Estimates for ideal, clean interfaces

Q: What does ML-predicted r2SCAN+rVV10 give for CoPt(001)/β-Co(110)?
A: The work of separation is 4.29 J/m².

Task: estimate the ML-predicted r2SCAN+rVV10 result for Ac(100)/Cu2ZnGeSe4(001) (remark: this method failed a lab check: work of separation).
Answer: work of separation 2.67 J/m²

Q: What does ML-predicted r2SCAN+rVV10 give for Pt2Ge(10-10)/AlF3(01-12) (remark: this method failed a lab check: work of separation)?
A: The work of separation is 0.36 J/m².

Q: What does ML-predicted r2SCAN+rVV10 give for BaNbO3(100)/YAg(100)?
A: The work of separation is 2.32 J/m².